Approximate values from a learned model (not first-principles results):

When MgScF$_{5}$ (P2$_{1}$2$_{1}$2$_{1}$) is calculated with ML-r2SCAN, the hole mass is 17.3 m_e.
We ran ML-r2SCAN+rVV10, without spin-orbit coupling, averaged at 300 K, over all directions on CsRbAgNbTe4 (C2/c) and found that its mean hole mass is 1.05 mₑ.